According to ML-r2SCAN+rVV10 with HSE06 band edges, La2SiO5(10-1) [P2_1/c] covered by GeSe(100) [Pnma] has a valence offset (film less substrate) of 2.82 eV. At the ML-r2SCAN+rVV10 with HSE06 band edges level, MoSe2(0001) [P6_3/mmc] covered by NdOBr(001) [P4/nmm] (remark: 4f levels left out) shows a valence offset (film less substrate) of -2.42 eV. According to ML-r2SCAN+rVV10 with HSE06 band edges, Fd-3m Ca2Ta2O7(100) on F-43m SiC(110) has a valence offset (film less substrate) of -0.31 eV. According to ML-r2SCAN+rVV10 with HSE06 band edges, GdScO3(100) [Pnma] covered by BaZnO2(0001) [P3_121] (remark: 4f levels left out) has a valence offset (film less substrate) of 0.57 eV. According to ML-r2SCAN+rVV10 with HSE06 band edges, C2/m Ga2O3(100) on Cmc21 Cs2Se3(010) has a valence offset (film less substrate) of -2.84 eV. At the ML-r2SCAN+rVV10 with HSE06 band edges level, Ba2TiSi2O8(110) [P4bm] covered by Mg2Ge(110) [Fm-3m] shows a valence offset (film less substrate) of 4.71 eV. At the ML-r2SCAN+rVV10 with HSE06 band edges level, ZnGa2O4(100) [Fd-3m] covered by AlGaN2(010) [Pmc2_1] [wurtzite (10-10)] shows a valence offset (film less substrate) of 1.51 eV. At the ML-r2SCAN+rVV10 with HSE06 band edges level, Ta2O5(100) [C2/c] covered by BaCu4S3(010) [Cmcm] shows a valence offset (film less substrate) of 4.31 eV.